Estimated by a model fitted to DFT

Within ML-DFT-HSE06, the Li-O pair (Li_Si–O_N) in beta-silicon nitride is found to have an Eb for Li_Si (q = -1) + O_N (q = +1) → (Li_Si–O_N) (q = 0) (positive = bound) of 2.21 eV.
Within surrogate DFT-HSE06, the B-N pair (B_Y–N_O) in cubic yttrium oxide (Ia-3, cubic) (remark: shallow levels aren't counted) is found to have a (3+/2+) triple donor level above the valence band of 2.07 eV.
Within ML-estimated DFT-HSE06, B on Zr's site next to Ca on Zr's site in monoclinic ZrO2 (P21/c) (remark: shallow levels aren't counted) is found to have a (0/-) acceptor level above the valence band of 1.01 eV.
Within ML-estimated DFT-HSE06, the Ga-La pair (Ga_Ge–La_Ge) in hexagonal germanium dioxide (remark: shallow levels aren't counted) is found to have a (0/-) acceptor level below the conduction band of 3.47 eV.
The N-Sc pair (N_Al–Sc_Al) in aluminum nitride was studied in estimated DFT-HSE06 (remark: shallow levels aren't counted), where its (+/0) donor level above the valence band equals 2.18 eV.
A pair made of an interstitial C atom and an interstitial vanadium atom in ceria (CeO2) (Fm-3m, cubic) was studied in surrogate DFT-HSE06 (remark: shallow levels aren't counted), where its (-/2-) double acceptor level above the valence band equals 3.46 eV.
Within surrogate DFT-HSE06, Se on Si's site next to interstitial Fe in diamond cubic Si (Fd-3m) is found to have an Eb for Se_Si (q = +1) + Fe_i (q = 0) → (Se_Si–Fe_i) (q = +1) (positive = bound) of 0.43 eV.
Within ML-DFT-HSE06, Mg on C's site next to Te on C's site in C (Fd-3m) is found to have an Eb for neutral defects (positive = bound) of 6.77 eV.
Within ML-estimated DFT-HSE06, the Hf-W pair (Hf_Ga–W_Ga) in gallium nitride is found to have an Eb for Hf_Ga (q = +1) + W_Ga (q = 0) → (Hf_Ga–W_Ga) (q = +1) (positive = bound) of 0.29 eV.
Within ML-DFT-HSE06, the Te-H pair (Te_Ge–H_i) in germanium is found to have an Eb for Fermi energy at the conduction band edge (positive = bound) of 1.3 eV.
Within ML-predicted DFT-HSE06, the F-C pair (F_P–C_i) in indium phosphide is found to have an Eb for F_P (q = +1) + C_i (q = 0) → (F_P–C_i) (q = +1) (positive = bound) of 1.92 eV.
Within estimated DFT-HSE06, Si migration by the interstitial mechanism in YOF (R-3m) (rhombohedral, charge 0) is found to have a migration barrier of 1.32 eV.
Within ML-estimated DFT-HSE06, the Mg-Ta pair (Mg_Ga–Ta_Ga) in beta-gallium oxide is found to have an Eb for neutral defects (positive = bound) of 3.57 eV.
The F-Li pair (F_O–Li_Al) in α-alumina (R-3c, rhombohedral) was studied in estimated DFT-HSE06 (remark: shallow levels aren't counted), where its (+/0) donor level below the conduction band equals 7.23 eV.
Within ML-DFT-HSE06, the vacancy-Li pair (V_O–Li_i) in zinc oxide (remark: shallow levels aren't counted) is found to have a (3+/+) transition level above the valence band of 1.14 eV.
Within ML-estimated DFT-HSE06, the Ag-B pair (Ag_Si–B_Si) in 4H-silicon carbide (remark: shallow levels aren't counted) is found to have a (+/0) donor level above the valence band of 0.02 eV.